Surrogate-model predictions for materials that may not exist (not simulated directly).

At the ML model of the study of adsorption in HSE06 (starting from r2SCAN's structures) level, the orthorhombic Mg1 N3 Sc6 Zr1(0 1 0) surface [Pmmn] shows a HSE06 adsorption energy of H of -1.18 eV. At the ML-r2SCAN meta-GGA level, the triclinic Al1 Cs2 In3 Ni2 O10(0 1 0) surface [P-1] shows an E_ads of OH (r2SCAN) of 1.28 eV.